Learned estimates of DFT results for known or invented materials (not first-principles results):

BAlSb2 (P-4m2), at 300 K by ML-r2SCAN+rVV10 -> four-phonon percentage of the total scattering rate of heat-carrying phonons 12.1
tetragonal TiIr5Os3 (P42/mcm) by ML-DFT-r2SCAN -> net magnetic moment μ 0.000 Bohr magnetons per atom